# Predictions of a model fitted to DFT for possibly hypothetical materials

At the ML-r²SCAN+rVV10 level, bilayer BiBr₃ (remark: this method failed a lab check) shows a W_sep of 0.18 J m-2.
At the ML-r²SCAN+rVV10 level, bilayer AgBiP₂Se₆ (remark: this method failed a lab check) shows a W_sep of 0.26 J m-2.
At the ML-r²SCAN+rVV10 level, bilayer CaCl₂(H₂O)₂ (remark: this method failed a lab check) shows a W_sep of 0.41 J m-2.
At the ML-r²SCAN+rVV10 level, bilayer Pd3Pb2Se2 (remark: this method failed a lab check) shows a W_sep of 0.54 J m-2.
At the ML-r²SCAN+rVV10 level, bilayer Nb₂CuSe₄ (remark: this method failed a lab check) shows a W_sep of 0.40 J m-2.
According to ML-r²SCAN+rVV10, bilayer PuTeS (remark: this method failed a lab check) has a W_sep of 0.37 J m-2.
According to ML-r²SCAN+rVV10, bilayer NbHfS4 (remark: this method failed a lab check) has a W_sep of 0.32 J m-2.
According to ML-r²SCAN+rVV10, bilayer NaNbCl₆ (remark: this method failed a lab check) has a W_sep of 0.22 J m-2.
At the ML-r²SCAN+rVV10 level, bilayer Cr₂Te₂S (remark: this method failed a lab check) shows a W_sep of 0.35 J m-2.
According to ML-r²SCAN+rVV10, bilayer Bi₂SeS₂ (remark: this method failed a lab check) has a W_sep of 0.27 J m-2.
According to ML-r²SCAN+rVV10, bilayer SrCNSeCl(H₂O) (remark: this method failed a lab check) has a W_sep of 0.52 J m-2.
According to ML-r²SCAN+rVV10, bilayer ThSe2 (remark: this method failed a lab check) has a W_sep of 0.31 J m-2.
According to ML-r²SCAN+rVV10, bilayer SbCoTeO₆ (remark: this method failed a lab check) has a W_sep of 0.47 J m-2.
According to ML-r²SCAN+rVV10, bilayer ZrBr₂ (remark: this method failed a lab check) has a W_sep of 0.25 J m-2.
According to ML-r²SCAN+rVV10, bilayer In2S5 (remark: this method failed a lab check) has a W_sep of 0.38 J m-2.
At the ML-r²SCAN+rVV10 level, bilayer PdF3 (remark: this method failed a lab check) shows a W_sep of 0.36 J m-2.
According to ML-r²SCAN+rVV10, bilayer MnCl₂ (remark: this method failed a lab check) has a W_sep of 0.19 J m-2.
At the ML-r²SCAN+rVV10 level, bilayer Ge2As2S5 (remark: this method failed a lab check) shows a W_sep of 0.30 J m-2.
According to ML-r²SCAN+rVV10, bilayer TaTe₂Cl₂ (remark: this method failed a lab check) has a W_sep of 0.25 J m-2.
At the ML-r²SCAN+rVV10 level, bilayer Mg₃Sn₄O₁₀(OH)₂ (remark: this method failed a lab check) shows a W_sep of 0.40 J m-2.
At the ML-r²SCAN+rVV10 level, bilayer Ca₂CuO₂Br₂ (remark: this method failed a lab check) shows a W_sep of 0.27 J m-2.
At the ML-r²SCAN+rVV10 level, bilayer Mn₂SbTe₂ (remark: this method failed a lab check) shows a W_sep of 0.44 J m-2.
At the ML-r²SCAN+rVV10 level, bilayer CoI₂ (remark: this method failed a lab check) shows a W_sep of 0.22 J m-2.
At the ML-r²SCAN+rVV10 level, bilayer La₂GaCl₂ (remark: this method failed a lab check) shows a W_sep of 0.24 J m-2.